Estimates, from a fitted model

# ML-estimated lattice constant [Angstrom]; ML-estimated enthalpy of formation [eV/atom]; ML-estimated linear thermal expansion coefficient [ppm/K]; ML-estimated thermal conductivity [W m⁻¹ K⁻¹]; ML-estimated average volume per atom [Å³]
CuNiSe1.34S0.66 (I-42d): 6.78, -0.32, 11, 4.3, 17.54
cubic LuSbTe (No. 198): 4.777, -1.10, 13, 10, 27.0
cubic Sn2Ag2Eu3Te8 (No. 220): 10.02, -0.88, 14, 0.64, 32.1
cubic Zr0.92Hf0.08C0.82 (No. 225): 6.41, -1.05, 6.5, 25, 13.96
tetragonal Sn2Mn2Nd (No. 139): 4.286, -0.43, 16, 4.8, 22.0
hexagonal YbSeAg (No. 186): 4.609, -1.24, 17, 1.1, 23.0
hexagonal HoB2Au3 (No. 191): 5.198, -0.37, 11, 18, 14.90
cubic IrAg (No. 225): 3.560, 0.30, 10, 47, 15.33
hexagonal CuFe3GeSe7 (No. 173): 8.09, -0.39, 13, 1.7, 20.8
Al15Co5Si2 (P42/n): 7.71, -0.38, 13, 19, 14.15
tetragonal IrHgSe4C4N4 (No. 82): 12.12, 0.34, 19, 1.6, 21.4
cubic MgAl4Lu3O12 (No. 230): 9.27, -3.63, 7.3, 4.7, 10.42
tetragonal Ba2Pd3Cl2S4 (No. 139): 7.13, -1.32, 17, 1.2, 24.1
tetragonal Bi4Ag2Ba8O (No. 139): 6.66, -1.17, 20, 0.69, 37.6
cubic AgNiV (No. 216): 3.734, 0.07, 13, 23, 13.82
NiMnSn (P63/mmc): 5.285, -0.24, 14, 19, 16.65
tetragonal BaMn1.8139Ru0.0561As2 (No. 139): 4.157, -0.83, 16, 2.0, 23.3
tetragonal AsCl4F (No. 82): 9.28, -0.86, 32, 1.1, 26.7
(NO4)2IrCl6 (Fm-3m): 9.98, -0.22, 31, 1.7, 19.67
hexagonal Cu2Tb3C6 (No. 176): 5.494, -0.27, 10, 12, 14.35
Tb3BN (Pm-3m): 4.457, -0.89, 8, 15, 19.51
hexagonal Si0.8Ga0.2C (No. 186): 3.187, -0.28, 3.3, 100, 10.62
cubic Gd1.9CoMg3.1 (No. 216): 10.21, -0.17, 16, 8, 23.5
tetragonal InSc2Ge2 (No. 127): 7.18, -0.72, 15, 15, 19.60
cubic B0.96Al0.04 (No. 229): 6.44, -0.07, 6.4, 51, 7.55
tetragonal Sr2CdCu2S2O2 (No. 139): 4.073, -1.66, 15, 1.9, 16.74
tetragonal ZrP2Te6 (No. 84): 8.01, -0.36, 17, 1.4, 31.0
tetragonal EuCu1.75P1.57Ge0.43 (No. 139): 4.808, -0.72, 14, 3.9, 17.59
cubic AlNaLi2F6 (No. 225): 8.17, -3.51, 25, 3.0, 10.42
cubic Nb2Sr2O6F (No. 227): 8.50, -3.24, 11, 1.8, 13.70
K4Au6Se5 (P-62c): 9.24, -0.60, 35, 0.70, 27.7
cubic Ba0.19F3NaSr0.81 (No. 221): 5.207, -3.70, 26, 1.9, 15.26